# Approximate values from a learned model for possibly hypothetical materials (not calculations)

With an ML model of the study of a defect (r2SCAN+rVV10, against HSE06's band edges, with one trapped carrier's self-interaction removed), we obtain for Al substituting for Mg (AlMg) in MgBe3O4 (P-43m) (remark: further charges may be stable) an E_f(defect) at EF = (EV + EC)/2 for the most favorable chemical potentials of -1.03 eV. Calculations on Ho substituting for Y (HoY) in YAl7N8 (Cm) with an ML model of the study of a defect (r2SCAN, against HSE06's band edges, with one trapped carrier's self-interaction removed) (remark: further charges may be stable) yield an E_f(defect) at EF = (EV + EC)/2 for the most favorable chemical potentials of 0.07 eV. Calculations on Ag substituting for Zn (AgZn) in MgZnSi2As4 (I-4) with an ML model of the study of a defect (r2SCAN, against HSE06's band edges, with one trapped carrier's self-interaction removed) (remark: further charges may be stable) yield an E_f(defect) at EF = (EV + EC)/2 for the most favorable chemical potentials of 0.29 eV. With ML-r2SCAN+rVV10 with HSE06 band edges, we obtain for a P-on-Sr antisite (PSr) in SrP2F12 (P-1) (at the allowed chemical potentials that minimize its formation energy) (remark: further charges may be stable) a ΔHf (EF = E_VBM + Eg/2) of 2.46 eV. Calculations on In substituting for Cd (InCd) in MgCd3Te4 (P-43m) (at the allowed chemical potentials that minimize its formation energy) with ML-r2SCAN+rVV10 with HSE06 band edges (remark: further charges may be stable) yield a ΔHf (EF = E_VBM + Eg/2) of 0.01 eV. With ML-r2SCAN+rVV10 with HSE06 band edges, we obtain for Si substituting for P (SiP) in Ba2In5P5 (Pnma) (at the allowed chemical potentials that minimize its formation energy) (remark: further charges may be stable) a ΔHf (EF = E_VBM + Eg/2) of 0.32 eV. With ML-r2SCAN+rVV10 with HSE06 band edges, we obtain for N substituting for Te (NTe) in Ba2CaTe3 (P-3m1) (at the allowed chemical potentials that minimize its formation energy) (remark: further charges may be stable) a ΔHf (EF = E_VBM + Eg/2) of 2.83 eV. With an ML model of the study of a defect (r2SCAN, against HSE06's band edges), we obtain for Cl substituting for S (ClS) in InS (Pnnm) (remark: further charges may be stable) an E_f(defect) at EF = (EV + EC)/2 for the most favorable chemical potentials of 0.11 eV. Calculations on interstitial H in Si2BP (I-42d) with an ML model of the study of a defect (r2SCAN, against HSE06's band edges) (remark: further charges may be stable) yield an E_f(defect) at EF = (EV + EC)/2 for the most favorable chemical potentials of 1.70 eV. With an ML model of the study of a defect (r2SCAN, against HSE06's band edges), we obtain for interstitial Pt in Sc2Si2O7 (Fd-3m) (remark: further charges may be stable) an E_f(defect) at EF = (EV + EC)/2 for the most favorable chemical potentials of 8.01 eV. With ML-r2SCAN with HSE06 band edges, we obtain for Mg substituting for Al (MgAl) in Al5P3Te3 (Cc) (at the allowed chemical potentials that minimize its formation energy) (remark: further charges may be stable) a ΔHf (EF = E_VBM + Eg/2) of 0.55 eV. Calculations on a Se-on-S antisite (SeS) in Cu2ZnSnSe3S (Cm) (at the allowed chemical potentials that minimize its formation energy) with ML-r2SCAN with HSE06 band edges (remark: further charges may be stable) yield a ΔHf (EF = E_VBM + Eg/2) of -0.05 eV. Calculations on Dy substituting for La (DyLa) in Ba2LaAg5S6 (C2/m) (at the allowed chemical potentials that minimize its formation energy) with ML-r2SCAN with HSE06 band edges (remark: further charges may be stable) yield a ΔHf (EF = E_VBM + Eg/2) of 0.11 eV. Calculations on interstitial H in Cs2KTlAs2 (P-1) with an ML model of the study of a defect (r2SCAN+rVV10, against HSE06's band edges) (remark: further charges may be stable) yield an E_f(defect) at EF = (EV + EC)/2 for the most favorable chemical potentials of 0.79 eV. Calculations on Tb substituting for Zr (TbZr) in Zr2WO4(PO4)2 (Pbcn) (at the allowed chemical potentials that minimize its formation energy) with ML-r2SCAN with HSE06 band edges (remark: further charges may be stable) yield a ΔHf (EF = E_VBM + Eg/2) of 1.15 eV. With ML-r2SCAN with HSE06 band edges, we obtain for a P-on-Zn antisite (PZn) in Zn2In6CuP6O24 (P3) (at the allowed chemical potentials that minimize its formation energy) (remark: further charges may be stable) a ΔHf (EF = E_VBM + Eg/2) of 2.46 eV.